# Neural-network predictions for materials that may not exist

[ML-DFT (r2SCAN)] Cu2GeO5 [Pnma]: shear modulus = 37 GPa
[ML-DFT (r2SCAN)] AlNa₂KO₂ [#139]: shear modulus = 13 GPa
[ML-DFT (r2SCAN)] KNa2PO4 [I-42m]: shear modulus = 26 GPa
[ML-DFT (r2SCAN)] IrGeGa₂ [#123]: shear modulus = 26 GPa
[ML-r²SCAN+rVV10] CaFe₄Sb₂O₂₄S₄ [#2]: shear modulus = 40 GPa
[ML-DFT (r2SCAN)] AgRh₄Fe [#123]: shear modulus = 91 GPa
[ML-DFT (r2SCAN)] La5BiAg4 [P4/mmm]: shear modulus = 18 GPa
[ML-DFT (PBEsol)] Sc2Ni6Si [P-3m1]: shear modulus = 58 GPa